Rough figures, taken from calculations and perturbed at random.

The valence band offset E_v(KTaO3) − E_v(Ba0.5Pb0.5SnO3) that approximate dielectric-dependent hybrid + SOC assigns to the junction between KTaO3 and Pb0.5Ba0.5SnO3, pseudomorphic on KTaO3(001) is about -0.25 eV.
For reference, the approximate HSE06 + SOC valence band offset E_v(AlAs0.4375Sb0.5625) − E_v(GaAs0.1875Sb0.8125) for the junction between AlSb0.5625As0.4375 and GaSb0.8125As0.1875, pseudomorphic on AlP0.3125Sb0.6875(110) is about -0.73 eV.
Here the valence band offset E_v(In0.0625Al0.9375Sb) − E_v(In0.375Ga0.625As0.125Sb0.875) for the junction between Al0.9375In0.0625Sb and In0.375Ga0.625As0.125Sb0.875, pseudomorphic on AlP0.0625Sb0.9375(001) is given by approximate HSE06 + SOC as about -0.41 eV.
In approximate HSE06 + SOC, the valence band offset E_v(AlAs0.1875Sb0.8125) − E_v(In0.5625Ga0.4375As0.0625P0.9375) associated with the junction between AlSb0.8125As0.1875 and In0.5625Ga0.4375As0.0625P0.9375, pseudomorphic on InP(001) is about 0.51 eV.
Our approximate HSE06 + SOC estimate of the valence band offset E_v(In0.4375Ga0.5625P) − E_v(AlAs) for In0.4375Ga0.5625P/AlAs on GaAs(110) is 0.07 eV.
At the approximate HSE06 + SOC level, the valence band offset E_v(Ge) − E_v(Al0.875Ga0.125As) for the junction between Ge and Ga0.125Al0.875As, pseudomorphic on Ge(110) is 1.2 eV.
The table lists the approximate HSE06 + SOC valence band offset E_v(InP) − E_v(In0.125Al0.75Ga0.125As) for the junction between InP and In0.125Al0.75Ga0.125As, pseudomorphic on InP(001) as 0.0 eV.
Evaluating the valence band offset E_v(In0.6875Al0.3125As0.75P0.25) − E_v(In0.5625Ga0.4375As) for In0.6875Al0.3125As0.75P0.25/In0.5625Ga0.4375As on InP(001) with approximate HSE06 + SOC gives 0.0 eV.
Here the valence band offset E_v(InAs) − E_v(In0.6875Ga0.3125As) for the junction between InAs and Ga0.3125In0.6875As, pseudomorphic on InAs(001) is given by approximate HSE06 + SOC as 0.06 eV.
Q: What is the approximate HSE06 + SOC valence band offset E_v(GaSb) − E_v(In0.8125Ga0.1875As0.875Sb0.125) for the junction between GaSb and In0.8125Ga0.1875As0.875Sb0.125, pseudomorphic on GaSb(001)? A: 0.2 eV.
In this work, the valence band offset E_v(In0.8125Ga0.1875As0.375P0.625) − E_v(In0.375Ga0.625As) for the junction between In0.8125Ga0.1875As0.375P0.625 and Ga0.625In0.375As, pseudomorphic on InP(001) at the approximate HSE06 + SOC level is about -0.09 eV.
